Learned estimates of DFT results for materials that may not exist (not calculations).

Compound; Symmetry; Method; Interband ε2 (2 eV)
ordered PtIn0.5Ga2.5; Pbam; ML-r²SCAN; 24.6
Al5Pt3Y; Pnma; ML-r²SCAN; 13.2